{"compound": "LaCo₂AsP", "space_group": "F222, #22", "system": "neutral V_P, at the P-rich extreme", "method": "ML-r²SCAN", "defect formation energy [eV]": 3.2}
{"compound": "Ba₃Al₂Ir₂O₁₂", "space_group": "Pn3̄m, #224", "system": "neutral V_O, at the O-rich extreme", "method": "ML-HSE06", "defect formation energy [eV]": 1.5}
{"compound": "Ba₃CrO₅", "space_group": "P4/ncc, #130", "system": "neutral V_Cr, at the Cr-rich extreme", "method": "ML-r²SCAN", "defect formation energy [eV]": 7.5}
{"compound": "CaPdSiO5", "space_group": "Pbam", "system": "neutral O vacancy, O-rich", "method": "ML-r²SCAN", "defect formation energy [eV]": 1.8}
{"compound": "MoO₂(NO₃)₂ (molybdenyl nitrate)", "space_group": "P2₁/c, #14", "system": "neutral V_N, at the N-rich extreme", "method": "ML-r²SCAN", "defect formation energy [eV]": 2.5}
{"compound": "LiSr₂NpSe", "space_group": "P4/nmm, #129", "system": "neutral V_Se, at the Se-rich extreme", "method": "ML-r²SCAN", "defect formation energy [eV]": 5.0}
{"compound": "Sr3U3Ta6N14", "space_group": "I41/amd", "system": "neutral N vacancy, N-rich", "method": "ML-r²SCAN", "defect formation energy [eV]": 2.6}
{"compound": "Zr7Ta2N9", "space_group": "Fm-3m", "system": "neutral N vacancy, N-rich", "method": "ML-r²SCAN", "defect formation energy [eV]": 0.6}
{"compound": "Mg₃Cu₃Se₄O₂", "space_group": "Cm, #8", "system": "neutral V_Cu, at the Cu-rich extreme", "method": "ML-r²SCAN", "defect formation energy [eV]": 1.0}
{"compound": "AlCdInAs₂P₈N₁₄", "space_group": "Pmc2₁, #26", "system": "neutral V_In, at the In-rich extreme", "method": "ML-r²SCAN", "defect formation energy [eV]": 1.1}
{"compound": "Na₂FeS₃", "space_group": "P2₁, #4", "system": "neutral V_Na, at the Na-rich extreme", "method": "ML-r²SCAN", "defect formation energy [eV]": 2.9}
{"compound": "Al₁₇Si₇Te₁₂", "space_group": "P3̄m1, #164", "system": "neutral V_Al, at the Al-rich extreme", "method": "ML-r2SCAN+rVV10", "defect formation energy [eV]": 1.2}
{"compound": "Ag₂₄SnGe₂Te₁₈", "space_group": "R3̄, #148", "system": "neutral V_Ag, at the Ag-rich extreme", "method": "ML-r2SCAN+rVV10", "defect formation energy [eV]": 0.3}
{"compound": "CdAlBiSe", "space_group": "R3m", "system": "neutral Se vacancy, Se-rich", "method": "ML-r2SCAN+rVV10", "defect formation energy [eV]": 3.1}
{"compound": "La₂NiGeO₆", "space_group": "P2₁/c, #14", "system": "neutral V_O, at the O-rich extreme", "method": "ML-r2SCAN+U", "defect formation energy [eV]": 5.4}
{"compound": "C8H9F8N4NiSb", "space_group": "P4/nmm", "system": "neutral H vacancy, H-rich", "method": "ML-r²SCAN", "defect formation energy [eV]": 2.0}